Q: What does ML-r2SCAN+rVV10 give for the dilute limit of Si doping in bismuth-II?
A: The heat of solution from its element is 1.1 eV.

Task: estimate the ML-r2SCAN result for monoclinic Na$_{5}$Ag$_{2}$B$_{39}$C$_{10}$ in P2$_{1}$, no. 4.
Answer: electronic permittivity 7.5

Task: estimate the ML-r2SCAN+rVV10 with HSE06 band edges result for I4/mmm Ba2PbO4(001) on R3m InSe(0001).
Answer: valence offset (film less substrate) 0.3 eV

Task: estimate the ML-r2SCAN result for a neutral Be vacancy in BeMoN2 in R3m (Be-rich).
Answer: formation energy 1.8 eV

Q: What does ML-HSE06 give for non-crystalline Si$_{13.6}$Mg$_{13.6}$Y$_{6.2}$Ti$_{5.4}$O$_{61.1}$ (remark: a learned potential made the glass)?
A: The predicted gap with tail states is 4.7 eV.

Q: What does ML-r2SCAN with HSE06 band edges give for a zirconium substitutional on lanthanum in monoclinic LaCuTeS in P2$_{1}$/c, no. 14 (in the growth that favours it most) (remark: further charges may be stable)?
A: The formation energy with Fermi level in mid gap is 1.2 eV.

Q: What does ML-r2SCAN give for LiIn5O8 in F-43m?
A: The electron effective mass is 0.23 electron masses.

Q: What does ML-r2SCAN give for the amorphous hafnium oxide–OsCu interface (remark: a learned potential made the glass; this method failed a lab check)?
A: The effective work function is 4.1 eV.